All values below are estimates from a machine-learned model of what the named method would give, not calculations or measurements. Some random noise has been added.

When the Au (111)/WB (112) stack with a sheet density of 1.1e15 hydrogen atoms per cm² between the layers (remark: this method has passed no lab check, and failed one on pairs that react) is treated with ML-r2SCAN+rVV10, the relaxed work of separation (impurity left on the energetically preferred surface) is about 1.4 J m⁻².
If you need the dopant segregation energy (best interface site relative to the semiconductor interior, negative if the interface is preferred) for lithium at an interstitial site at the buried interface of TiSb-covered Si (100) (remark: an idealized interface), ML-r²SCAN gives about -0.8 eV.
For molybdenum at an interstitial site in the interfacial region of RuO$_{2}$ (rutile type)/Si (100) (remark: an idealized interface), ML-r²SCAN gives the segregation energy (minimum dopant energy over interface sites minus its energy within the semiconductor) as about -1.1 eV.
According to ML-HSE, the binding energy (positive if they attract) (between neutral defects) for Re_B–N_i in h-boron nitride (P63/mmc) equals 2.5 eV.
According to ML-HSE, the complex binding energy (isolated defects minus complex) for neutral pair from neutral constituents for Naᵢ–Oᵢ in rhombohedral lanthanum aluminum oxide equals 2.8 eV.
Within ML-HSE, the binding energy E$_b$ (energy cost of separating the pair) for neutral pair from neutral constituents for a vacancy of C next to interstitial Hf in 3C-SiC (F-43m) comes to 4.3 eV.
Question: For Sn on Al's site next to interstitial Sc in zinc-blende AlAs (F-43m), what is the binding energy (positive if they attract) (between neutral defects) in ML-HSE? Answer: about 0.3 eV.
The short answer is that the ML-r²SCAN work of separation (relaxed separated slabs minus the joined interface, per unit area, with the impurity on its preferred side) for the interface between Ti (0001) and WC-ended W$_{2}$C (110) containing a sheet density of 5.0e14 carbon atoms per cm² (remark: not checked against measurements) is 5.1 J m⁻².
The ML-HSE result for the binding energy (positive if they attract) (between neutral defects) of Fe_W-O_Se in 2H-tungsten diselenide is 0.14 eV.
System: MgF$_{2}$ (101) coated with Nb (110), with a sheet density of 8.5e14 fluorine atoms per cm² at the boundary (remark: this method failed a lab check: a work of adhesion's change between two substrates); functional: ML-r2SCAN+rVV10; relaxed adhesion energy (work per area to split the interface, minimized over which surface keeps the impurity): 1.03 J m⁻².
Modelling W on In's site next to interstitial H in zinc-blende InP (F-43m) with ML-HSE, one finds that the binding energy of the complex for neutral pair from neutral constituents (energy released on pairing) is 0.88 eV.
The value we adopt for the ML-HSE interstitial-to-cluster binding energy of one sulfur atom in an interstitial position bound to the As2V cluster in diamond-cubic Ge (remark: all defects neutral) is 2.6 eV.
Property: stepwise interstitial binding energy; system: the Zn4V complex in diamond cubic Si (Fd-3m) with the iron interstitial attached (remark: all defects neutral); ML-HSE value: 1.91 eV.
